ML estimates for possibly hypothetical materials:

Q: What does ML-r2SCAN meta-GGA give for La2CrGe2 (C2/m)?
A: The incompressibility is 66 GPa.

Task: estimate the ML-r²SCAN+rVV10 result for cubic SrTe(100) covered by cubic RuAl(100) (remark: this method failed a lab check).
Answer: W_sep 1.94 J/m2